Surrogate-model predictions

estimated r2SCAN+rVV10 predicts that Fm-3m LaS(100) on Cmce CoGe2(111) has a work per unit area to separate the interface into two free surfaces of 1.67 J m-2.
estimated r2SCAN+rVV10 predicts that R-3m HgIn(11-20)/Pm-3m BaZrO<sub>3</sub>(100) (remark: this method failed a lab check: work of separation) has a work per unit area to separate the interface into two free surfaces of 0.67 J m-2.
estimated r2SCAN+rVV10 gives Cmcm V2B3(111) on P-3m1 Sb2Te(0001) a work per unit area to separate the interface into two free surfaces of 1.28 J m-2.
estimated r2SCAN+rVV10 gives P-62m TaN(10-10)/Fm-3m ThGe(100) a work per unit area to separate the interface into two free surfaces of 3.06 J m-2.
estimated r2SCAN+rVV10 gives Cmcm ZrSi(010)/I-42d AgAlTe<sub>2</sub>(110) (remark: this method failed a lab check: work of separation) a work per unit area to separate the interface into two free surfaces of 0.79 J m-2.
estimated r2SCAN+rVV10 predicts that Fm-3m Au(100)/R-3m LiRhO<sub>2</sub>(10-14) (remark: this method failed a lab check: work of separation) has a work per unit area to separate the interface into two free surfaces of 1.47 J m-2.
estimated r2SCAN+rVV10 predicts that R-3m B13C2(01-15) on P-4m2 AlInAs2(001) [zincblende (100)] (remark: this method failed a lab check: work of separation) has a work per unit area to separate the interface into two free surfaces of 1.45 J m-2.
estimated r2SCAN+rVV10 predicts that P4/nmm TaMoN(001)/P-3m1 HfS<sub>2</sub>(0001) (remark: this method failed a lab check: work of separation) has a work per unit area to separate the interface into two free surfaces of 1.13 J m-2.
estimated r2SCAN+rVV10 gives C2/m CuAl(001)/Pnma LaLuO<sub>3</sub>(100) (remark: this method failed a lab check: work of separation) a work per unit area to separate the interface into two free surfaces of 1.5 J m-2.
estimated r2SCAN+rVV10 predicts that P-3m1 Ti<sub>2</sub>O(10-10)/Cmcm TaB(001) has a work per unit area to separate the interface into two free surfaces of 5.09 J m-2.
estimated r2SCAN+rVV10 predicts that Pnma NiGe(101)/P4/mbm YB<sub>4</sub>(110) has a work per unit area to separate the interface into two free surfaces of 2.94 J m-2.
estimated r2SCAN+rVV10 gives Fm-3m Al(110)/Pnnm FeSe<sub>2</sub>(101) (remark: this method failed a lab check: work of separation) a work per unit area to separate the interface into two free surfaces of 1.32 J m-2.
estimated r2SCAN+rVV10 predicts that Pnma K<sub>2</sub>SO<sub>4</sub>(001)/P4<sub>2</sub>/mbc SeO<sub>2</sub>(100) has a work per unit area to separate the interface into two free surfaces of 0.22 J m-2.
estimated r2SCAN+rVV10 predicts that Pm-3m RbCaF<sub>3</sub>(110)/P3<sub>1</sub>21 BiPO<sub>4</sub>(10-10) has a work per unit area to separate the interface into two free surfaces of 1.1 J m-2.
estimated r2SCAN+rVV10 predicts that Im-3m Mo(110) on P-3m1 MgO2H2(0001) (remark: this method failed a lab check: work of separation) has a work per unit area to separate the interface into two free surfaces of 0.44 J m-2.
estimated r2SCAN+rVV10 predicts that Fm-3m YP(100)/P6<sub>3</sub>/mmc Zn(0001) has a work per unit area to separate the interface into two free surfaces of 1.06 J m-2.